MgTi8Zn9 in P21/m by ML-r2SCAN => Re(ε) at 633 nm 0.4